rhombohedral LiNi₂IO₆ (space group R3) was studied in ML-r2SCAN+U, where its hole eff. mass equals 10.3 m_0.

triclinic S₁₀H₂Cl₄F₃NO₂ (space group P-1) was studied in ML-r2SCAN+rVV10, where its hole eff. mass equals 7.9 m_0.